formula	theory	valence band offset (CaMg2Bi2 relative to Sr2B2O5) [eV]
CaMg2Bi2(0001) on a Sr2B2O5(001) substrate	ML-r2SCAN+rVV10 with HSE06 band edges	4.9